A fitted model's guesses for possibly hypothetical materials:

[ML-HSE06 + spin-orbit coupling] In₀.₂₅Ga₀.₇₅As₀.₄₃₇₅P₀.₅₆₂₅/In₀.₁₂₅Ga₀.₈₇₅As₀.₆₈₇₅P₀.₃₁₂₅ heterojunction, pseudomorphic on GaP(001) (remark: this method failed a lab check): conduction-band offset (In₀.₁₂₅Ga₀.₈₇₅As₀.₆₈₇₅P₀.₃₁₂₅ minus In₀.₂₅Ga₀.₇₅As₀.₄₃₇₅P₀.₅₆₂₅) = 0.0 eV
[ML-HSE06 + spin-orbit coupling] In0.3125Ga0.6875As/Al0.3125Ga0.6875As0.25P0.75 on In0.25Al0.75As(110) (remark: this method failed a lab check): conduction-band offset (Al₀.₃₁₂₅Ga₀.₆₈₇₅As₀.₂₅P₀.₇₅ minus In₀.₃₁₂₅Ga₀.₆₈₇₅As) = 0.4 eV
[ML-HSE06 + spin-orbit coupling] Cd0.4375Mg0.5625S/AlP on GaP(001) (remark: this method failed a lab check): conduction-band offset (AlP minus Cd₀.₄₃₇₅Mg₀.₅₆₂₅S) = 0.0 eV
[ML-HSE06 + spin-orbit coupling] InGaN (In fraction 0.0625)/GaN heterojunction, pseudomorphic on GaN(0001) (remark: this method failed a lab check): conduction-band offset (GaN minus In₀.₀₆₂₅Ga₀.₉₃₇₅N) = 0.2 eV
[ML-HSE06 + spin-orbit coupling] GaSb/In₀.₅₆₂₅Al₀.₄₃₇₅As₀.₆₂₅P₀.₃₇₅ heterojunction, pseudomorphic on AlSb(001) (remark: this method failed a lab check): conduction-band offset (In₀.₅₆₂₅Al₀.₄₃₇₅As₀.₆₂₅P₀.₃₇₅ minus GaSb) = -0.2 eV
[ML-HSE06 + spin-orbit coupling] Al₀.₇₅Ga₀.₂₅As₀.₁₈₇₅P₀.₆₂₅Sb₀.₁₈₇₅/AlGaAs (Al fraction 0.8125) heterojunction, pseudomorphic on GaAs(001) (remark: this method failed a lab check): conduction-band offset (Al₀.₈₁₂₅Ga₀.₁₈₇₅As minus Al₀.₇₅Ga₀.₂₅As₀.₁₈₇₅P₀.₆₂₅Sb₀.₁₈₇₅) = 0.2 eV
[ML-HSE06 + spin-orbit coupling] Zn₀.₄₃₇₅Cd₀.₅₆₂₅S₀.₂₅Te₀.₇₅/In₀.₂₅Al₀.₅Ga₀.₂₅As₀.₁₈₇₅Sb₀.₈₁₂₅ heterojunction, pseudomorphic on GaSb(110) (remark: this method failed a lab check): conduction-band offset (In₀.₂₅Al₀.₅Ga₀.₂₅As₀.₁₈₇₅Sb₀.₈₁₂₅ minus Zn₀.₄₃₇₅Cd₀.₅₆₂₅S₀.₂₅Te₀.₇₅) = 0.4 eV
[ML-HSE06 + spin-orbit coupling] InGaAs (In fraction 0.75)/GaP heterojunction, pseudomorphic on Al₀.₉₃₇₅Ga₀.₀₆₂₅As(001) (remark: this method failed a lab check): conduction-band offset (GaP minus In₀.₇₅Ga₀.₂₅As) = 0.6 eV